Learned estimates of DFT results for known or invented materials:

ML-r2SCAN meta-GGA gives LiLuO2 [P21/c] a high-frequency dielectric constant of 3.47.
ML-HSE06 hybrid DFT gives monoclinic C6CoN6Rb3 [P21/c] an estimated energy band gap of 6.87 eV.